Estimates from a network trained on simulations.

CaBi2TiO6 in R3
functional: ML-r2SCAN shifted to the HSE06 gap
ordinary-ray index of refraction at a wavelength of 589 nm: 2.43

Rb2Eu(SeO3)2 in R-3m
functional: ML-r2SCAN shifted to the HSE06 gap
ordinary-ray index of refraction at a wavelength of 589 nm: 1.82

Rb₂VIBr₅ in I4mm
functional: ML-r2SCAN+U+rVV10 shifted to the HSE06 gap
ordinary-ray index of refraction at a wavelength of 589 nm: 2.33

NaRb₂LaCl₆ in R3
functional: ML-r2SCAN+rVV10 shifted to the HSE06 gap
ordinary-ray index of refraction at a wavelength of 589 nm: 1.62

Sr₂ZnSeO₆ in R3̄m
functional: ML-r2SCAN shifted to the HSE06 gap
ordinary-ray index of refraction at a wavelength of 589 nm: 1.97

SrLaHgF₇ in R3
functional: ML-r2SCAN shifted to the HSE06 gap
ordinary-ray index of refraction at a wavelength of 589 nm: 1.62

Bi₂CaHfO₆ in R3
functional: ML-r2SCAN shifted to the HSE06 gap
ordinary-ray index of refraction at a wavelength of 589 nm: 2.31

xenotime-type HoAsO₄
functional: ML-r2SCAN shifted to the HSE06 gap
ordinary-ray index of refraction at a wavelength of 589 nm: 1.79

EuTiOsO₆ in P312
functional: ML-r2SCAN shifted to the HSE06 gap
ordinary-ray index of refraction at a wavelength of 589 nm: 2.88

C12H24Y3O12Tb in R3
functional: ML-r2SCAN+rVV10 shifted to the HSE06 gap
ordinary-ray index of refraction at a wavelength of 589 nm: 1.65

Ba₃SeO₇ in P4/mbm
functional: ML-r2SCAN shifted to the HSE06 gap
ordinary-ray index of refraction at a wavelength of 589 nm: 1.96

YOF in P41212
functional: ML-r2SCAN shifted to the HSE06 gap
ordinary-ray index of refraction at a wavelength of 589 nm: 1.76

Sr₃Co₂O₄Cl₂ in I4/mmm
functional: ML-r2SCAN+U shifted to the HSE06 gap
ordinary-ray index of refraction at a wavelength of 589 nm: 2.02

RbInMo₂S₈ in P3̄m1
functional: ML-r2SCAN shifted to the HSE06 gap
ordinary-ray index of refraction at a wavelength of 589 nm: 2.92

Cs₂LaTa₆O₃Br₁₅ in P3̄1c
functional: ML-r2SCAN+rVV10 shifted to the HSE06 gap
ordinary-ray index of refraction at a wavelength of 589 nm: 2.42

AlSe₂ in I4̄2d
functional: ML-r2SCAN shifted to the HSE06 gap
ordinary-ray index of refraction at a wavelength of 589 nm: 2.71

Fr₂TlMo₃F₁₂ in R3̄m
functional: ML-r2SCAN+U+rVV10 shifted to the HSE06 gap
ordinary-ray index of refraction at a wavelength of 589 nm: 1.67

K2PbMnBr6 in R-3
functional: ML-r2SCAN+U+rVV10 shifted to the HSE06 gap
ordinary-ray index of refraction at a wavelength of 589 nm: 1.99

Rb₄F₂BiSb in P6̄m2
functional: ML-r2SCAN+rVV10 shifted to the HSE06 gap
ordinary-ray index of refraction at a wavelength of 589 nm: 2.85

AgSbMo₄O₁₄ in I4
functional: ML-r2SCAN shifted to the HSE06 gap
ordinary-ray index of refraction at a wavelength of 589 nm: 2.21

TlBa₂Cl₅ in I4/mcm
functional: ML-r2SCAN shifted to the HSE06 gap with spin–orbit coupling
ordinary-ray index of refraction at a wavelength of 589 nm: 1.87

Ba₂ThF₈ in I4/mmm
functional: ML-r2SCAN+U shifted to the HSE06 gap
ordinary-ray index of refraction at a wavelength of 589 nm: 1.52

Li₂MnSnS₄ in I4̄
functional: ML-r2SCAN shifted to the HSE06 gap
ordinary-ray index of refraction at a wavelength of 589 nm: 2.29

Cs₄BeSb₂Br₁₂ in P3̄m1
functional: ML-r2SCAN+rVV10 shifted to the HSE06 gap
ordinary-ray index of refraction at a wavelength of 589 nm: 2.19